Machine-learning estimates, not calculations

| formula | symmetry | system | method | result |
|---|---|---|---|---|
| bulk 2H-WS2 | - | nearest-neighbor pair of Sn at a W site and a Nb_W substitution | ML-predicted HSE06 | complex binding energy for total charge -1 -0.12 eV |
| polar orthorhombic HfO2 | - | nearest-neighbour configuration of one Ti atom in place of a host Hf atom and the Lu-on-Hf substitution | surrogate HSE06 | stabilization energy of the pair in Lu_Hf(-1) + Ti_Hf(-2) → Lu_Hf–Ti_Hf(-3) -0.26 eV |
| monoclinic ZrO2 | - | nearest-neighbour pair of the O_i defect and Be occupying one Zr site | ML-estimated HSE06 | energy gain upon Be_Zr(-2) + O_i(0) → Be_Zr–O_i(-2) 0.76 eV |
| 2H-WSe2 | - | interstitial Na next to interstitial Na | ML-predicted HSE06 | binding energy (positive if they attract) (Na_i(+1) + Na_i(+1) → Na_i–Na_i(+2)) -0.39 eV |
| diamond | - | single Lu atom replacing C and the B_C substitutional defect on neighbouring sites | ML-HSE06 | binding energy of the pair in charge state -1 0.23 eV |
| alpha-quartz SiO2 | P3221 | substitutional Be on the Si site next to substitutional Na on the Si site | ML-predicted HSE06 | equilibrium binding energy at the conduction band's bottom -2.91 eV |
| beta-Ga2O3 | C2/m | interstitial Cu next to interstitial F | surrogate HSE06 | pair binding energy for a Fermi level at mid-gap 0.98 eV |
| wurtzite AlN | P63mc | single Sn atom replacing Al adjacent to the Re-on-Al substitution | estimated HSE06 | complex binding energy, Re_Al(0) + Sn_Al(+1) → Re_Al–Sn_Al(+1) 0.14 eV |